# Learned estimates of DFT results for real and hypothetical materials (not calculations)

When Cu1 Ge1 Mn1 (#62) is calculated with ML-PBEsol, the intrinsic resistivity at 300 K is 40.7 μΩ cm.

We ran ML-HSE06 on MgV2O6 (C2/c) and found that its electronic contribution to the dielectric constant is 3.42.

When HfW₂ on 3C-SiC(100) is calculated with ML-r²SCAN with HSE06 band edges (remark: this method failed a lab check), the n-SBH is 0.44 eV.

When Si-La-Sc-O glass (cation ratio Si:La:Sc = 37:36:27) is calculated with ML-r2SCAN (remark: a learned potential made the glass), the form. energy is -3.46 eV/atom.

We ran ML-r²SCAN+rVV10 on Ba-Si-O glass (cation ratio Ba:Si = 55:45) (remark: a learned potential made the glass) and found that its dens. is 4.44 g/cm³.

When Al3 Cl14 In1 Zn1 (#187) is calculated with ML-r²SCAN+rVV10, the estimated VBM–CBM gap is 3.49 eV.

When Ti2RuAl (P4/mmm) is calculated with ML-r2SCAN, the bare plasma frequency ωpl is 3.12 eV.

We ran ML-r2SCAN on O8 Rb1 Rh1 S2 (#12) and found that its enthalpy of formation is -1.49 eV/atom.

We ran ML-r²SCAN+rVV10 on In-Sn-B-O glass (cation ratio In:Sn:B = 71:23:6) (remark: a learned potential made the glass) and found that its energy of formation from the elements is -1.82 eV/atom.

We ran ML-r2SCAN on Sb as a dilute alloying solute in bcc Ba and found that its solution energy relative to the elemental solute is -2.13 eV.

We ran ML-r2SCAN on Ir2 Ru3 V3 (#47) and found that its estimated VBM–CBM gap is 0.00 eV.

When Ca9Mn3Cd8Se6S14 (Cm) is calculated with ML-r2SCAN, the estimated VBM–CBM gap is 1.97 eV.

We ran ML-r2SCAN on Hf5 Ru6 Sb1 (#71) and found that its estimated VBM–CBM gap is 0.00 eV.

When Al1 Ge1 Si3 (#87) is calculated with ML-r²SCAN+rVV10, the bare plasma frequency ωpl is 3.05 eV.

When Ga3HfO6 (Cm) is calculated with ML-r²SCAN+U, the shear modulus is 53 GPa.

We ran ML-r²SCANh on Mg1 S2 Zn1 (#115) (remark: without LO-TO splitting) and found that its top zone-centre optical mode is 360 cm⁻¹.